Surrogate-model predictions

| compound | theory | remark | work of interfacial separation [J/m^2] |
|---|---|---|---|
| Fd-3m MgIn2S4(100) on F-43m CuBr(100) | estimated r2SCAN+rVV10 | - | 1.2 |
| Ru (0001) [P6₃/mmc] on Cr₃C₂ (001) [Pnma] | estimated r2SCAN+rVV10 | - | 5.3 |
| Cu₃Ge (100) [Pmmn] on TlSbTe₂ (0001) [R-3m] | estimated r2SCAN+rVV10 | this method failed a lab check: work of separation | 0.6 |
| P-3m1 TiTe2(0001) on Pm-3m MgAu(100) | estimated r2SCAN+rVV10 | - | 1.2 |